These calculated values have been blurred a little, so none is exact

HfO<sub>4</sub>Zr in Pc, #7, oxygen divacancy, alloy with ordered site occupancy by approximate HSE06 -> transition level above valence band (+2/+1) 3.66 eV
hexagonal La<sub>2</sub>O<sub>3</sub> in P-3m1, #164, nitrogen-on-oxygen substitution adjacent to a vacancy on the lanthanum sublattice by approximate HSE06 -> transition level above valence band (-3/-4) 2.94 eV
MgO, lithium-on-magnesium substitution adjacent to a scandium-on-magnesium substitution by approximate HSE06 (remark: at or just beyond a band edge in HSE06) -> transition level above valence band (0/-1) 6.75 eV
C in Fd-3m, #227, oxygen–vacancy pair by approximate HSE06 -> transition level above valence band (+1/0) 1.88 eV
θ-Al<sub>2</sub>O<sub>3</sub>, hafnium-on-aluminum substitution adjacent to a nitrogen-on-oxygen substitution by approximate HSE06 -> binding energy (positive if they attract) (Hf_Al(-1) + N_O(-1) → Hf_Al–N_O(-2)) -0.24 eV
OZn, gallium-on-zinc substitution adjacent to a vacancy on the zinc sublattice by approximate HSE06 -> transition level below conduction band (0/-1) 1.62 eV
SiC in F-43m, Mg migration by the interstitial mechanism, 3C, charge +2 by approximate r²SCAN -> migration barrier (in all three dimensions) 2.22 eV
HfO<sub>2</sub> in Pca2<sub>1</sub>, #29, carbon-on-oxygen substitution adjacent to an yttrium-on-hafnium substitution by approximate HSE06 -> transition level below conduction band (-2/-3) 2.19 eV
tetragonal OSn in P4/nmm, #129, diffusion of interstitial lanthanum, +3 charge state by approximate r²SCAN (remark: In r2SCAN a form with the displaced host atom further from the guest, or the host further rearranged, lies up to 0.3 eV below the lowest compact form) -> migration barrier (within the (0 0 1) plane) 2.01 eV
rutile SnO2 in P42/mnm, Ga on Sn's site next to Nb on Sn's site by approximate HSE06 -> binding energy (positive if they attract) (Ga_Sn(-1) + Nb_Sn(+1) → Ga_Sn–Nb_Sn(0)) 0.52 eV
monoclinic Ga<sub>2</sub>O<sub>3</sub>, hafnium-on-gallium substitution adjacent to a lithium-on-gallium substitution by approximate HSE06 -> binding energy (positive if they attract) (between neutral defects) 3.74 eV
Si, substitutional germanium adjacent to a carbon interstitial by approximate HSE06 -> binding energy (positive if they attract) (Ge_Si(0) + C_i(-1) → Ge_Si–C_i(-1)) -0.23 eV